Approximate values: calculated results with some random noise added.

The approximate r²SCAN+rVV10 with HSE06 band edges value of the electron barrier for C2/m TaSb2(20-1) on I-42d AgGaTe2(110) (remark: this method failed a lab check: a barrier's change between two metals on one substrate) is about 0.7 eV.
Approximate r2SCAN meta-GGA | a Hf_Al-Hf_Al pair in rhombohedral lanthanum aluminium oxide (R-3c, no. 167) | lowest energy found relative to the nearest pair (charge +2, 5.36 Å apart) | -0.37 eV
Approximate r²SCAN+rVV10 with HSE06 band edges predicts the valence offset (film less substrate) for BiAlO₃(11-20)/gallium antimonide (110) to be -3.2 eV.
Based on approximate r2SCAN meta-GGA, the segregation energy at the deepest site for selenium in aluminum at 600 K is estimated at about -0.81 eV.
In the approximate HSE06 hybrid DFT description of Tl substituting for Ge at the interface between GaAs and the Ge(110) substrate (1.46×10¹⁴/cm²), the energy relative to the main interface site (in place of Ge, in the second atomic layer of Ge) is 0.10 eV.
In the approximate r2SCAN meta-GGA description of Cr migration by the vacancy mechanism in Ta (Im-3m, bcc, on Ta's site, paired with a vacancy of Ta), the activation energy of diffusion is about 4.20 eV.
Here the lowest energy found relative to the nearest pair (charge +2, 4.34 Å apart) for a Mo_In-N_O pair in cubic diindium trioxide is given by approximate r2SCAN meta-GGA as about 1.12 eV.
Density functional theory with approximate r2SCAN meta-GGA puts the transition level above valence band (+2/+1) for interstitial H next to interstitial O in bixbyite In2O3 (Ia-3) at about -0.3 eV.
We consider an Al_C-Si_C pair in diamond (carbon), for which the approximate r2SCAN meta-GGA lowest energy found relative to the nearest pair (charge -1, 2.95 Å apart) is -4.15 eV.
The short answer is that the approximate HSE06+SOC shift of the electron barrier for P for Si in plane 2 (site 2, with 1 Co and 4 Si as neighbours) at a contact of amorphous Co0.50Si0.50 on Si, sample 1 is -0.2 eV.
[approximate HSE06 hybrid DFT] The binding energy (positive if they attract) (between neutral defects) for Be on B's site next to S on N's site in BN (F-43m) is 6.50 eV.
